Within ML-r²SCAN, Zr3Mo on amorphous HfSiO4 (remark: a learned potential made the glass; this method failed a lab check) is found to have an effective work function of 3.92 eV.